Calculated results with some random noise added

compound & symmetry & case & method & remark & result \\
\hline
HfO2 & Pca21 & single Ta atom replacing Hf as a nearest neighbour of the C-on-O substitution & approximate HSE06 & - & binding energy associated with C_O(+2) + Ta_Hf(+1) → C_O–Ta_Hf(+3) 0.45 eV \\
Hf0.5Zr0.5O2 in hafnia's polar orthorhombic form, with Hf and Zr in alternate (001) planes & - & Sc_Hf-V_O complex & approximate HSE06 & - & binding energy (positive if they attract) (Sc_Hf(-1) + v_O(-1) → Sc_Hf–v_O(-2)) -0.38 eV \\
4H-SiC & - & substitutional P on the C sublattice paired with interstitial N & approximate HSE06 & N_i can rearrange into a lower defect & E_B (neutral) 1.82 eV \\